Machine-learning estimates for possibly hypothetical materials (not calculations)

## amorphous Na0.62La0.33Si0.05O0.62N0.19
ML-r2SCAN with HSE06's shift results
remark: a learned potential made the glass; this method failed a lab check
predicted Tauc gap energy ET: 2.74 eV

## amorphous Te49Se41Ge10
ML-r2SCAN with HSE06's shift results
remark: a learned potential made the glass; this method failed a lab check
predicted Tauc gap energy ET: 0.82 eV

## amorphous Al2O3-Nb2O5-P2O5 (molar ratio 60:29:11)
ML-r2SCAN with HSE06's shift results
remark: a learned potential made the glass; this method failed a lab check
predicted Tauc gap energy ET: 4.50 eV

## amorphous La2O3-B2O3-P2O5 (molar ratio 45:29:26)
ML-r2SCAN with HSE06's shift results
remark: a learned potential made the glass; this method failed a lab check
predicted Tauc gap energy ET: 6.43 eV

## amorphous Ta2O5-La2O3-SiO2 (molar ratio 40.5:24.8:34.7)
ML-r2SCAN with HSE06's shift results
remark: a learned potential made the glass; this method failed a lab check
predicted Tauc gap energy ET: 5.06 eV

## amorphous Te71Mg17Sb9Zr3
ML-r2SCAN with HSE06's shift results
remark: a learned potential made the glass; this method failed a lab check
predicted Tauc gap energy ET: 0.90 eV

## amorphous Sn64Al33Ge3 oxide
ML-r2SCAN with HSE06's shift results
remark: a learned potential made the glass; this method failed a lab check
predicted Tauc gap energy ET: 2.77 eV

## amorphous Ta36Al33Zr24Ti7 oxide
ML-r2SCAN with HSE06's shift results
remark: a learned potential made the glass; this method failed a lab check
predicted Tauc gap energy ET: 4.62 eV

## amorphous Sb3Se97
ML-r2SCAN with HSE06's shift results
remark: a learned potential made the glass; this method failed a lab check
predicted Tauc gap energy ET: 1.41 eV

## amorphous Se93Ba7
ML-r2SCAN with HSE06's shift results
remark: a learned potential made the glass; this method failed a lab check
predicted Tauc gap energy ET: 1.46 eV

## amorphous WO3-ZnO-SiO2-Ta2O5 (molar ratio 33.9:33.9:26.5:5.8)
ML-r2SCAN with HSE06's shift results
remark: a learned potential made the glass; this method failed a lab check
predicted Tauc gap energy ET: 4.40 eV

## amorphous HfO2-Al2O3-SiO2-WO3 (molar ratio 59.3:9.9:16.5:14.3)
ML-r2SCAN with HSE06's shift results
remark: a learned potential made the glass; this method failed a lab check
predicted Tauc gap energy ET: 4.38 eV

## amorphous Si22Sb11Te37Se30
ML-r2SCAN with HSE06's shift results
remark: a learned potential made the glass; this method failed a lab check
predicted Tauc gap energy ET: 1.32 eV

## amorphous Te63Se24Zn13
ML-r2SCAN with HSE06's shift results
remark: a learned potential made the glass; this method failed a lab check
predicted Tauc gap energy ET: 0.67 eV

## amorphous Hf0.59Al0.41O0.62N0.79
ML-r2SCAN with HSE06's shift results
remark: a learned potential made the glass; this method failed a lab check
predicted Tauc gap energy ET: 3.46 eV

## amorphous ZrO2-TeO2-Bi2O3 (molar ratio 61.1:33.7:5.3)
ML-r2SCAN with HSE06's shift results
remark: a learned potential made the glass; this method failed a lab check
predicted Tauc gap energy ET: 3.94 eV

## amorphous Ge51Si49 oxide
ML-r2SCAN with HSE06's shift results
remark: a learned potential made the glass; this method failed a lab check
predicted Tauc gap energy ET: 5.55 eV

## amorphous Zr0.64B0.36O1.21N0.4
ML-r2SCAN with HSE06's shift results
remark: a learned potential made the glass; this method failed a lab check
predicted Tauc gap energy ET: 3.80 eV

## amorphous ZrO2-Nb2O5-TiO2 (molar ratio 63.4:22:14.6)
ML-r2SCAN with HSE06's shift results
remark: a learned potential made the glass; this method failed a lab check
predicted Tauc gap energy ET: 4.29 eV

## amorphous Se32Ga31Si22Ge15
ML-r2SCAN with HSE06's shift results
remark: a learned potential made the glass; this method failed a lab check
predicted Tauc gap energy ET: 1.09 eV

## amorphous Te35Ge32Se30As3
ML-r2SCAN with HSE06's shift results
remark: a learned potential made the glass; this method failed a lab check
predicted Tauc gap energy ET: 0.81 eV

## amorphous Ge41Se37Sb22
ML-r2SCAN with HSE06's shift results
remark: a learned potential made the glass; this method failed a lab check
predicted Tauc gap energy ET: 0.51 eV

## amorphous Sc39Te38Se23
ML-r2SCAN with HSE06's shift results
remark: a learned potential made the glass; this method failed a lab check
predicted Tauc gap energy ET: 1.62 eV

## amorphous Te33S27Al21Se19
ML-r2SCAN with HSE06's shift results
remark: a learned potential made the glass; this method failed a lab check
predicted Tauc gap energy ET: 0.87 eV

## amorphous SrO-HfO2 (molar ratio 86:14)
ML-r2SCAN with HSE06's shift results
remark: a learned potential made the glass; this method failed a lab check
predicted Tauc gap energy ET: 4.11 eV

## amorphous Bi2O3-Nb2O5-TiO2 (molar ratio 50.8:18.6:30.5)
ML-r2SCAN with HSE06's shift results
remark: a learned potential made the glass; this method failed a lab check
predicted Tauc gap energy ET: 3.60 eV

## amorphous SiO2-Al2O3-TiO2 (molar ratio 73.4:18.3:8.3)
ML-r2SCAN with HSE06's shift results
remark: a learned potential made the glass; this method failed a lab check
predicted Tauc gap energy ET: 4.60 eV

## amorphous Nb2O5-Al2O3-TiO2 (molar ratio 59.4:29.2:11.3)
ML-r2SCAN with HSE06's shift results
remark: a learned potential made the glass; this method failed a lab check
predicted Tauc gap energy ET: 4.26 eV

## amorphous Sn67Al23Mn10 oxynitride with 18% N
ML-r2SCAN with HSE06's shift results
remark: a learned potential made the glass; this method failed a lab check
predicted Tauc gap energy ET: 2.59 eV

## amorphous Ta48Li22In20Se10
ML-r2SCAN with HSE06's shift results
remark: a learned potential made the glass; this method failed a lab check
predicted Tauc gap energy ET: 2.32 eV

## amorphous La0.92Mg0.08O0.58N0.58
ML-r2SCAN with HSE06's shift results
remark: a learned potential made the glass; this method failed a lab check
predicted Tauc gap energy ET: 2.61 eV

## amorphous HfO2-Ta2O5-BaO (molar ratio 73.3:16.3:10.5)
ML-r2SCAN with HSE06's shift results
remark: a learned potential made the glass; this method failed a lab check
predicted Tauc gap energy ET: 5.04 eV